# Values estimated by a neural network for known or invented materials

ML-r2SCAN run on LaTi2Pd2 (space group I4/mmm) finished: plasmonic quality −ε1/ε2 at 633 nm = 0.26